Compound & Space group & Functional & Minimum unscreened plasma frequency [eV] \\
\hline
Ni2Cu17Ru4 & I-42m & ML-r2SCAN meta-GGA & 2.52 \\
Fe$_2$Ni$_5$Pt$_5$ & C2/m & ML-r2SCAN meta-GGA & 4.66 \\
Ni$_6$BP$_2$ & I4/mmm & ML-r2SCAN meta-GGA & 3.18 \\
Al4Ir3Pt4Rh8 & Cmmm & ML-r2SCAN meta-GGA & 3.05 \\
Ir$_3$GaAl & R-3m & ML-r2SCAN meta-GGA & 2.79 \\
Pd$_7$InGe$_2$ & I4/mmm & ML-r2SCAN meta-GGA & 4.54 \\
Ho$_7$Co$_6$Sb$_{23}$ & P-3m1 & ML-r2SCAN meta-GGA & 1.17 \\
Y$_3$FeIn$_2$Cu$_3$ & P-62m & ML-r2SCAN meta-GGA & 1.89 \\